CuHg₂AlSe₄ (I4̄2m, tetragonal), substitutional Sc impurity at the Al site; ML-hybrid DFT (HSE06) (remark: further charges may be stable); trap level Et − Ev (0/+1): 0.01 eV
lithium potassium sulfate (P31c, trigonal), native K interstitial; ML-hybrid DFT (HSE06) (remark: further charges may be stable); trap level Et − Ev (0/+1): 6.48 eV
BaSiO3 (R-3m), Eu on Ba's site; ML-DD-RSH-CAM (remark: further charges may be stable); trap level Et − Ev (0/+1): 3.22 eV
AgAuSc₂O₄ (I4̄m2, tetragonal), substitutional Ba impurity at the Au site; ML-hybrid DFT (HSE06) (remark: further charges may be stable); trap level Et − Ev (0/+1): 2.19 eV
In4B6O15 (R3), interstitial B; ML-hybrid DFT (HSE06) (remark: further charges may be stable); trap level Et − Ev (0/+1): 3.89 eV
LiCa3SbMo2O11 (P21/c), interstitial O; ML-DD-RSH-CAM (remark: further charges may be stable); trap level Et − Ev (0/+1): 1.65 eV
NaCrFeF₆ (P3̄1c, trigonal), Cr antisite on the Na site; ML-hybrid DFT (HSE06) (remark: further charges may be stable); trap level Et − Ev (0/+1): 3.09 eV
BeAlGeN₃ (Cc, monoclinic), missing N atom; ML-hybrid DFT (HSE06) (remark: further charges may be stable); trap level Et − Ev (0/+1): 3.68 eV
SrCaSn₂O₆ (R3̄, rhombohedral), H in an interstitial position; ML-r²SCAN with HSE06 band edges (remark: further charges may be stable); trap level Et − Ev (0/+1): 4.25 eV
CuCaO₂ (R3̄m, rhombohedral), missing O atom; ML-r²SCAN with HSE06 band edges (remark: further charges may be stable); trap level Et − Ev (0/+1): 1.39 eV
MgSc2S4 (Fd-3m), Al on Mg's site; ML-hybrid DFT (HSE06) (remark: further charges may be stable); trap level Et − Ev (0/+1): 2.63 eV
ScAl₃C₃ (P6₃/mmc, hexagonal), substitutional Si impurity at the Al site; ML-DD-RSH-CAM (remark: further charges may be stable); trap level Et − Ev (0/+1): 0.74 eV
MgGa2O4 (P4122), Zn on Mg's site; ML-hybrid DFT (HSE06) (remark: further charges may be stable); trap level Et − Ev (0/+1): 0.92 eV
Sr₂(NO₃)(OH)₃ (P6̄2m, hexagonal), substitutional Cl impurity at the O site; ML-hybrid DFT (HSE06) (remark: further charges may be stable); trap level Et − Ev (0/+1): 1.52 eV
GaAl₂P₃ (Cc, monoclinic), substitutional Ge impurity at the Al site; ML-hybrid DFT (HSE06) (remark: further charges may be stable); trap level Et − Ev (0/+1): 2.19 eV
GaAl3P4 (P-43m), Ca on Al's site; ML-hybrid DFT (HSE06) (remark: further charges may be stable); trap level Et − Ev (0/+1): 0.19 eV
HgIn₄As₄Se (R3m, rhombohedral), H in an interstitial position; ML-hybrid DFT (HSE06) (remark: further charges may be stable); trap level Et − Ev (0/+1): 0.30 eV
LaCuS2 (P21/c), Ho on Cu's site; ML-r²SCAN with HSE06 band edges (remark: further charges may be stable; 4f levels left out); trap level Et − Ev (0/+1): 2.00 eV
AgCuHgSiSe₄ (I4̄, tetragonal), substitutional Co impurity at the Cu site; ML-r²SCAN with HSE06 band edges (remark: further charges may be stable); trap level Et − Ev (0/+1): 0.74 eV
zinc diselenite (Pbcn, orthorhombic), substitutional C impurity at the O site; ML-hybrid DFT (HSE06) (remark: further charges may be stable); trap level Et − Ev (0/+1): 2.24 eV
Sr3SnSe4 (Pm-3m), Sn on Sr's site; ML-r²SCAN+rVV10 with HSE06 band edges (remark: further charges may be stable); trap level Et − Ev (0/+1): 0.01 eV
Cs₂PdF₆ (Fm3̄m, cubic), substitutional Ba impurity at the Cs site; ML-hybrid DFT (HSE06) (remark: further charges may be stable); trap level Et − Ev (0/+1): 3.14 eV
barium calcium carbonate (P2₁/m, monoclinic), substitutional N impurity at the O site; ML-r²SCAN with HSE06 band edges (remark: further charges may be stable); trap level Et − Ev (0/+1): 0.81 eV
Sr3MgRe2N6 (P-3m1), P on N's site; ML-hybrid DFT (HSE06) (remark: further charges may be stable); trap level Et − Ev (0/+1): 0.33 eV
tribarium tungstate (P2₁/c, monoclinic), H in an interstitial position; ML-r²SCAN with HSE06 band edges (remark: further charges may be stable); trap level Et − Ev (0/+1): 3.61 eV
InAlN₂ (I4̄2d, tetragonal), substitutional Sn impurity at the In site; ML-r²SCAN with HSE06 band edges (remark: further charges may be stable); trap level Et − Ev (0/+1): 2.56 eV
Ge₃Si₁₃ (P1, triclinic), substitutional La impurity at the Ge site; ML-r²SCAN with HSE06 band edges (remark: further charges may be stable); trap level Et − Ev (0/+1): 0.07 eV
RbPt₂Te₃ (R3̄m, rhombohedral), substitutional Br impurity at the Te site; ML-hybrid DFT (HSE06) (remark: further charges may be stable); trap level Et − Ev (0/+1): 0.65 eV
CuNb₃O₈ (P2₁/c, monoclinic), substitutional Ni impurity at the Cu site; ML-r²SCAN with HSE06 band edges (remark: further charges may be stable); trap level Et − Ev (0/+1): 1.07 eV
Ba2PaP3 (C2/m), P vacancy; ML-hybrid DFT (HSE06) (remark: further charges may be stable); trap level Et − Ev (0/+1): 1.13 eV
HgIn₄P₄S (R3m, rhombohedral), substitutional Sn impurity at the In site; ML-r²SCAN+rVV10 with HSE06 band edges (remark: further charges may be stable); trap level Et − Ev (0/+1): 1.14 eV
(H₃O)CsSO₄ (Pna2₁, orthorhombic), native O interstitial; ML-hybrid DFT (HSE06) (remark: further charges may be stable); trap level Et − Ev (0/+1): 1.88 eV